Throughout this document, values are a machine-learned model's estimates of what the named functional would produce, not calculations or measurements. Some random noise has been added.

Evaluating the binding energy for Si2N2O (Cmc21) containing the Ca-on-N substitution and a single Hf interstitial as nearest neighbours (remark: all defects neutral) with surrogate HSE06 gives about 3.5 eV.
Evaluating the defect-defect binding energy for a vacant As site paired with the Nb_Al substitutional defect at nearest-neighbour distance in zinc-blende AlAs (remark: all defects neutral) with surrogate HSE06 gives 1.93 eV.
The surrogate HSE06 value of the defect-defect binding energy for the Al interstitial next to P at a site normally held by O in quartz-type GeO2 (remark: all defects neutral) is about 3.6 eV.
Surrogate HSE06 | the first-neighbour pair formed by La on the Y sublattice and C at a site normally held by O in bixbyite Y2O3 | pairing energy (isolated neutral defects minus neutral pair, positive if bound) | 0.63 eV
The short answer is that the surrogate HSE06 binding energy for a defect pair in fluorite CaF2 with one Cl atom in place of a host F atom next to the Si-on-Ca substitution (remark: all defects neutral) is about 1.4 eV.
The surrogate HSE06 data give the pair binding strength (energy by which the neutral pair lies below its separate neutral constituents) for 3C-SiC with a vacant Si site sitting right next to the La_Si substitutional defect as about 3.31 eV.
Turning to the Li interstitial paired with a single Ag interstitial at nearest-neighbour distance in Si2N2O (Cmc21), the surrogate HSE06 binding energy (drop in energy from two distant neutral defects to one neutral pair) amounts to 1.2 eV.
Next is a complex of Ta at an interstitial site and an interstitial Ni atom at nearest-neighbour separation in hexagonal La2O3, where surrogate HSE06 puts the pair binding energy (energy of the isolated neutral defects minus that of the neutral pair) at 1.3 eV.
